# Values estimated by a neural network for real and hypothetical materials (not simulated directly)

An isolated Ca solute atom in Mo was studied in ML-DFT-r2SCAN, where its solution energy referenced to the solute's elemental chemical potential equals 2.86 eV.
Within ML-DFT-r2SCAN, Hf2Be9B18WC8 (space group R3) is found to have a free-carrier plasma frequency of 2.75 eV.
Dy6MnGa9Rh2 (001) (space group Immm, #71) was studied in ML-RPBE, where its E_ads of OH (RPBE) equals -1.70 eV.
Within ML-DFT-r2SCAN, amorphous SiO2/HfO2 with an oxide layer of 75% Ac and 25% Ti (remark: a learned potential made the glass; this method failed a lab check; the HfO2 is largely crystalline) is found to have a threshold voltage shift ΔV_th of -0.493 V.